formula & method & remark & n-type barrier height [eV] \\
\hline
Pnma HfSi(110) on P21/m Bi2In4S9(001) & ML-r2SCAN+rVV10 with HSE06 band edges & this method failed a lab check & 0.52 \\
Pt(100) (Fm-3m)/La2O3(0001) (P-3m1) stack & ML-r2SCAN+rVV10 with HSE06 band edges & this method failed a lab check & 3.08 \\
Au(111) (Fm-3m)/MgSe(100) (Fm-3m) stack & ML-r2SCAN+rVV10 with HSE06 band edges & this method failed a lab check & 1.16 \\
R-3m PdCoO2(0001) on Ama2 Sr2GeSe4(100) & ML-r2SCAN+rVV10 with HSE06 band edges & this method failed a lab check & 0.54 \\